Learned estimates of DFT results for possibly hypothetical materials:

We ran ML-r2SCAN+rVV10 on amorphous (Nb2O5)0.488(HfO2)0.45(Y2O3)0.062 (remark: a learned potential made the glass) and found that its Young's modulus is 89 GPa.
We ran ML-r²SCAN on amorphous Ca53Mg47 (remark: a learned potential made the glass; the modulus is about 15% above a fully relaxed glass's) and found that its Young's modulus is 22.7 GPa.
We ran ML-r2SCAN+rVV10 on amorphous Si0.74Ge0.26O1.085N0.61 (remark: a learned potential made the glass) and found that its Young's modulus is 114 GPa.
When amorphous Co75Ga10Zn8Zr7 is calculated with ML-r²SCAN (remark: a learned potential made the glass; the modulus is about 15% above a fully relaxed glass's), the Young's modulus is 135 GPa.
We ran ML-r2SCAN+rVV10 on amorphous Zn48Ge17Si11S24 (remark: a learned potential made the glass) and found that its Young's modulus is 69 GPa.
We ran ML-r2SCAN+rVV10 on amorphous La24As55Se21 (remark: a learned potential made the glass) and found that its Young's modulus is 41.5 GPa.
When amorphous Mn40Si13N27H20 (density 2.492 g/cm³) is calculated with ML-r2SCAN+rVV10 (remark: a learned potential made the glass), the Young's modulus is 160 GPa.
We ran ML-r2SCAN+rVV10 on amorphous (SiO2)0.625(WO3)0.177(TiO2)0.156(B2O3)0.042 (remark: a learned potential made the glass) and found that its Young's modulus is 50.8 GPa.
When amorphous Sn58Ta32Se10 oxide is calculated with ML-r2SCAN+rVV10 (remark: a learned potential made the glass), the Young's modulus is 104 GPa.
When amorphous Si73Ni27 oxynitride with 18% N is calculated with ML-r2SCAN+rVV10 (remark: a learned potential made the glass), the Young's modulus is 93 GPa.
When amorphous In5Te70S25 is calculated with ML-r2SCAN+rVV10 (remark: a learned potential made the glass), the Young's modulus is 19.7 GPa.
We ran ML-r²SCAN on amorphous Fe45Co24B31 (remark: a learned potential made the glass; the modulus is about 15% above a fully relaxed glass's) and found that its Young's modulus is 205 GPa.
When amorphous W17Se61Bi22 is calculated with ML-r2SCAN+rVV10 (remark: a learned potential made the glass), the Young's modulus is 26.3 GPa.
When amorphous Mo54W46 is calculated with ML-r²SCAN (remark: a learned potential made the glass; the modulus is about 15% above a fully relaxed glass's), the Young's modulus is 198 GPa.
When amorphous Zr74Si17H9 (density 2.538 g/cm³) is calculated with ML-r2SCAN+rVV10 (remark: a learned potential made the glass), the Young's modulus is 110 GPa.
We ran ML-r2SCAN+rVV10 on amorphous Si0.72Hf0.28O1.581N0.279 (remark: a learned potential made the glass) and found that its Young's modulus is 96 GPa.
We ran ML-r2SCAN+rVV10 on amorphous (PbO)0.76(ZrO2)0.24 (remark: a learned potential made the glass) and found that its Young's modulus is 38.6 GPa.
We ran ML-r2SCAN+rVV10 on amorphous Zr0.63Si0.22Hf0.15O1.085N0.61 (remark: a learned potential made the glass) and found that its Young's modulus is 143 GPa.
When amorphous Pb42Hf26Zr25Si7 oxide is calculated with ML-r2SCAN+rVV10 (remark: a learned potential made the glass), the Young's modulus is 65 GPa.
When amorphous Ag20Zr15Se65 is calculated with ML-r2SCAN+rVV10 (remark: a learned potential made the glass), the Young's modulus is 33.7 GPa.
When amorphous (Al2O3)0.405(Y2O3)0.248(ZrO2)0.231(BaO)0.116 is calculated with ML-r2SCAN+rVV10 (remark: a learned potential made the glass), the Young's modulus is 114 GPa.
We ran ML-r2SCAN+rVV10 on amorphous Nb65Si24Ge11 oxide (remark: a learned potential made the glass) and found that its Young's modulus is 60 GPa.
We ran ML-r2SCAN+rVV10 on amorphous Si34B13C38H15 (at.%, density 2.327 g/cm³) (remark: a learned potential made the glass) and found that its Young's modulus is 193 GPa.
We ran ML-r²SCAN on amorphous Cu74Fe21Si5 (remark: a learned potential made the glass; the modulus is about 15% above a fully relaxed glass's) and found that its Young's modulus is 100 GPa.
We ran ML-r2SCAN+rVV10 on amorphous Sb7S93 (remark: a learned potential made the glass) and found that its Young's modulus is 10.8 GPa.
We ran ML-r2SCAN+rVV10 on amorphous Ge57Te36S7 (remark: a learned potential made the glass) and found that its Young's modulus is 36.5 GPa.
When amorphous Hf92Ca8 oxynitride with 5% N is calculated with ML-r2SCAN+rVV10 (remark: a learned potential made the glass), the Young's modulus is 145 GPa.
When amorphous (ZrO2)0.765(Ta2O5)0.142(Al2O3)0.068(Lu2O3)0.025 is calculated with ML-r2SCAN+rVV10 (remark: a learned potential made the glass), the Young's modulus is 128 GPa.
When amorphous Sb33Si21Se34Te12 is calculated with ML-r2SCAN+rVV10 (remark: a learned potential made the glass), the Young's modulus is 20.8 GPa.
We ran ML-r²SCAN on amorphous Zr52Zn6B42 (remark: a learned potential made the glass; the modulus is about 15% above a fully relaxed glass's) and found that its Young's modulus is 145 GPa.
We ran ML-r2SCAN+rVV10 on amorphous La10C29O8H53 (density 1.908 g/cm³) (remark: a learned potential made the glass) and found that its Young's modulus is 75 GPa.
We ran ML-r2SCAN+rVV10 on amorphous (MgO)0.75(Al2O3)0.25 (remark: a learned potential made the glass) and found that its Young's modulus is 130 GPa.